# Properties predicted by machine learning for real and hypothetical materials (not calculations)

| crystal | symmetry | case | method | remark | result |
|---|---|---|---|---|---|
| tetragonal PbMg38O39 | I4/m, No. 87 | Pb antisite on the O site | ML-r2SCAN with HSE06 band edges | further charges may be stable | transition level above valence band (0/-1) 2.96 eV |
| monolayer ZrSe3/Ti(10-11) interface | - | - | ML-r2SCAN+rVV10 with HSE06 band edges | this method failed a lab check | electron barrier 0.06 eV |
| orthorhombic ScCo3Te2Pd10 | I2_12_12_1, No. 24 | Te vacancy diffusion, path: the easiest | ML-r2SCAN on a learned potential's paths | - | migration barrier 1.40 eV |
| Cmcm CaTi2O4(001) on Cm B4C(010) | - | - | ML-r2SCAN+rVV10 with HSE06 band edges | this method failed a lab check | electron barrier 2.17 eV |